Surrogate-model predictions

monoclinic HfO2 (P21/c), Co interstitial immediately neighbouring a single Nb atom replacing Hf; surrogate HSE06 (remark: shallow levels aren't counted); position of the 0/-1 level above the VBM 4.54 eV
4H-SiC, nearest-neighbor pair of a Mn atom at an interstitial site and Al at a Si site; surrogate HSE06 (remark: shallow levels aren't counted); (+1/0) level measured from the valence band maximum 1.68 eV